Input parameters for UTeS5: ML-estimated enthalpy of formation from the elements = -0.79 eV/atom